Estimates, from a fitted model

Columns: ML-estimated work function [electron volts]; ML-estimated melting point T_m [K]; ML-estimated Debye temperature [kelvins]
TlY$_{0.4}$Sb$_{0.6}$Se$_{2}$: 4.70 1091 180
Cd$_{3}$Mn$_{6}$H$_{3}$N$_{7}$: 3.95 1190 380
hexagonal Rh$_{3}$Ag (space group P6$_{3}$/mmc): 4.87 1703 370
BiSbTeS$_{2}$: 5.25 917 190
Ca$_{0.2}$Ce$_{1.8}$Al$_{3}$: 3.05 1495 310
cubic Cs$_{2}$SnF$_{6}$ (cesium hexafluorostannate(IV)) (space group Fm$\bar{3}$m): 4.59 922 170
Zr4As2Y: 3.53 2117 310
Cd$_{0.6}$Mg$_{0.4}$O: 4.77 1828 450
KAs2Os2: 1.32 1563 210
InSiTe: 4.67 969 200
cubic PtTiBa$_{2}$O$_{6}$ (space group Fm$\bar{3}$m): 5.13 2021 400
La0.46Sr0.54B6: 2.63 2711 850
Ce0.5Ba0.5B6 (space group Pm-3m): 2.47 2764 740
Sb0.9Bi0.1: 4.61 765 190
Bi$_{2}$LiO$_{4}$: 4.98 1101 240
BaRu$_{0.95}$Hf$_{0.05}$O$_{3}$: 3.66 1733 350